Machine-learning estimates, not calculations

Formula	Functional	Remark	Work of separation [J/m²]
Zn (0001) deposited on TiB (101)	surrogate r²SCAN+rVV10	this method has passed no lab check, and failed one on pairs that react	2.4
Sr (001) deposited on Al-terminated Ti$_2$AlN (0001)	surrogate r²SCAN+rVV10	this method has passed no lab check, and failed one on pairs that react	1.3
I4/mmm ZrAl3(001) on Pnnm OsP2(101)	surrogate r²SCAN+rVV10	this method failed a lab check: work of separation	3.5
Pt$_3$Sn (111) deposited on SrMoO$_4$ (001)	surrogate r²SCAN+rVV10	this method failed a lab check: a work of adhesion's change between two substrates	0.7
Fm-3m Pd(111) on R3m NiS(10-11)	surrogate r²SCAN+rVV10	-	2.5
hexagonal Mg (0001)/cubic Ni (110)	surrogate r²SCAN+rVV10	-	3.1
cubic LaNi$_2$ (111)/orthorhombic OsP$_2$ (010)	surrogate r²SCAN+rVV10	this method failed a lab check: work of separation	2.9
W (110) (Im$\bar{3}$m)/orthorhombic Fe$_3$Al$_2$Si$_4$ (021)	surrogate r²SCAN+rVV10	-	4.7
cubic Au (110)/hexagonal Ti$_3$Al (10$\bar{1}$0)	surrogate r²SCAN+rVV10	-	3.9
cubic Ca (111)/orthorhombic CsS (010)	surrogate r²SCAN+rVV10	this method failed a lab check: work of separation	1.2
cubic ThO$_2$ (110)/cubic NbRuSb (110)	surrogate r²SCAN+rVV10	-	1.4
cubic YB$_{12}$ (110)/orthorhombic Sr$_2$GeSe$_4$ (010)	surrogate r²SCAN+rVV10	this method failed a lab check: work of separation	1.4